Please note that all values here are machine-learned estimates of the indicated method's results, not actual calculations or measurements. Some random noise has been added.

Applied to the Zr(0001)/Hf-terminated HfB$_{2}$(0001) (aluminium diboride structure) stack with B at a coverage of 1 ML between the layers (remark: not checked against measurements), ML-r2SCAN gives the relaxed work of separation (cost per unit area of detaching the film, with the impurity on the more favourable face) as about 5.3 J/m2.
For Sb occupying one Ge site at the junction of La$_{3}$Se$_{4}$ and Ge(001) (remark: an idealized interface), the segregation energy (energy change on moving the dopant from inside the semiconductor to its most stable interface site) expected from ML-r2SCAN is -0.8 eV.
With exchange and correlation described by ML-r2SCAN, the segregation energy (minimum dopant energy over interface sites minus its energy within the semiconductor) for an extra Cl atom between lattice sites placed at the Nb$_{5}$Si$_{3}$ (relaxed from COD 1528784)-on-Ge(111) interface (remark: an idealized interface) is -2.98 eV.
For the best-site segregation energy of an interface between Al$_{0.9}$Mg$_{0.1}$O$_{1.45}$ and SiGe(001) containing Zn on the Si sublattice (remark: an idealized interface; a learned potential made the glass), ML-r2SCAN yields about -0.4 eV.
In ML-HSE06, the binding energy Eb (neutral defects, energy released on pairing) associated with a pair made of a tantalum-on-tungsten substitution and an yttrium-on-tungsten substitution in tungstenite (WS2) (#194) is 0.3 eV.
Modelling a missing O atom paired with a Na interstitial defect (V_O–Na_i) in rutile (TiO2) with ML-HSE06, one finds that the association energy (energy cost of separating the pair) for neutral defects is 0.6 eV.
For Se on F's site next to interstitial Cl in CaF2 (Fm-3m), the binding energy E$_{b}$ for neutral defects (positive = bound) expected from ML-HSE06 is 1.9 eV.
The relaxed separation work obtained with ML-r2SCAN for the CuAu(101)/ZrO$_{2}$(001) (tetragonal zirconia structure) junction incorporating 11.6 atoms of F per square nanometre (remark: not checked against measurements) is 1.12 J/m2.
Question: For the (N_O + Bi_O) complex in monoclinic HfO₂ (P2₁/c, #14), what is the E_bind (positive means attraction) for neutral pair from neutral constituents in ML-HSE06? Answer: 1.0 eV.
For a system consisting of the Os(0001)/Pt-terminated PtCoO$_{2}$(0001) (delafossite structure) interface after the addition of a sheet density of 1.0e15 N atoms per cm² (remark: not checked against measurements), the ML-r2SCAN work of separation is 3.59 J/m2.
We report the ML-HSE06 binding energy (positive if they attract) (between neutral defects) for the F(Sb)–W(i) complex in gallium antimonide-I as about 2.2 eV.
According to ML-r2SCAN, the dopant segregation energy (positive if the dopant prefers the semiconductor interior to every interface site) for an interface between NiGe and Si(001) containing Se at a site normally held by Si (remark: an idealized interface) equals about -1.9 eV.
The binding energy of the complex for neutral pair from neutral constituents (positive if bound) for Zr on Ti's site next to interstitial O in anatase TiO2 (I41/amd), according to ML-HSE06, is 0.5 eV.
Note on the interface between Pt(111) and Ni$_{2}$B(101) (CuAl2 structure) containing B impurities at 1.2e15 cm⁻² (remark: this method has passed no lab check, and failed one on pairs that react): work of separation (relaxed separated slabs minus the joined interface, per unit area, with the impurity on its preferred side) with ML-r2SCAN+rVV10 is about 4.2 J/m2.
With exchange and correlation described by ML-HSE06, the complex binding energy (neutral defects, energy released on pairing) for the C(As)-Pd(i) associate in B3 AlAs is 1.50 eV.
